Properties predicted by machine learning for known or invented materials (not calculations)

1. non-crystalline HfSrSiON (21.1 at.% Hf, 13.6 at.% Sr, 5.2 at.% Si, 48.1 at.% O and 12 at.% N): ML-r2SCAN+rVV10 (remark: a learned potential made the glass) density 6.84 g/cm³
2. amorphous Si66Al34 oxynitride with 44% N: ML-r2SCAN+rVV10 (remark: a learned potential made the glass) density 2.87 g/cm³
3. non-crystalline aluminum silicon boron oxide (Si/(Al+Si+B) = 0.28, B/(Al+Si+B) = 0.08): ML-r2SCAN+rVV10 (remark: a learned potential made the glass) density 2.78 g/cm³
4. non-crystalline silicon lutetium oxide (Si0.9Lu0.1O1.95): ML-r2SCAN+rVV10 (remark: a learned potential made the glass) density 2.78 g/cm³
5. amorphous Sb74P20Sn6 oxide: ML-r2SCAN+rVV10 (remark: a learned potential made the glass) density 5.15 g/cm³
6. amorphous Si65B24Ta11: ML-r²SCAN (remark: a learned potential made the glass) density 5.52 g/cm³
7. a-Fe-Mn-B (14 at.% Mn and 7 at.% B, balance Fe): ML-r²SCAN (remark: a learned potential made the glass) density 7.34 g/cm³
8. non-crystalline SiZrON (33.5 at.% Si, 3.7 at.% Zr, 39.6 at.% O and 23.2 at.% N): ML-r2SCAN+rVV10 (remark: a learned potential made the glass) density 2.89 g/cm³
9. non-crystalline NaSiSrTaON (17.4 at.% Na, 16.5 at.% Si, 6.6 at.% Sr, 6.6 at.% Ta, 29.7 at.% O and 23.3 at.% N): ML-r2SCAN+rVV10 (remark: a learned potential made the glass) density 4.12 g/cm³
10. non-crystalline tin magnesium gallium oxide (Sn0.78Mg0.19Ga0.03O1.795): ML-r2SCAN+rVV10 (remark: a learned potential made the glass) density 6.11 g/cm³
11. amorphous Ge65Se24Zn11 oxide: ML-r2SCAN+rVV10 (remark: a learned potential made the glass) density 3.98 g/cm³
12. non-crystalline Se-Ge-As (24 at.% Ge and 11 at.% As, balance Se): ML-r2SCAN+rVV10 (remark: a learned potential made the glass) density 4.18 g/cm³